Machine-learning estimates for known or invented materials.

According to ML-HSE06, the point defect S_Cd in ordered Mg0.75Cd0.25S in Pmn2_1 (remark: further charges may be stable) has a (0/+) CTL above the VBM of 1.03 eV.
According to ML-HSE06, the point defect Nd_Pt in rubidium hexachloroplatinate in Fm-3m (remark: further charges may be stable; 4f levels left out) has a (0/+) CTL above the VBM of 0.50 eV.
According to ML-HSE06, the point defect Sr_i in Sr2WO4 in P-1 (remark: further charges may be stable) has a (0/+) CTL above the VBM of 1.56 eV.
According to ML-r2SCAN with HSE06 band edges, Ni on In's site in In2GeS2 in P-3m1 (remark: further charges may be stable) has a (0/+) CTL above the VBM of 0.10 eV.